Machine-learning estimates, not calculations

We ran ML-r2SCAN+rVV10 on P42/mnm RuO2(101) on C2/m Sr2Ru3O10(100) and found that its work of separation per unit area is 1.21 J/m2.